Output of a DFT surrogate for possibly hypothetical materials (not first-principles results).

Nb$_3$Mo$_2$B$_6$(010) surface (space group Cmmm, #65) / ML-RPBE / RPBE-calculated adsorption energy E$_{ads}$ for CO: -2.14 eV
(010)-oriented orthorhombic AgHgAsO4 surface (space group Fdd2, #43) / ML-RPBE / DFT (RPBE) adsorption energy for H*: -0.57 eV
FeCo2Ni2 (space group P-4m2), (115) surface / an ML model of the study of adsorption in HSE06+D4 (starting from r2SCAN's structures) / HSE06-D4 E$_{ad}$ of H: -0.73 eV
Nb4Fe3 (space group P6/mmm), (10-10) surface / an ML model of the study of adsorption in HSE06 (starting from r2SCAN's structures) / ΔE_H* (HSE06): -1.11 eV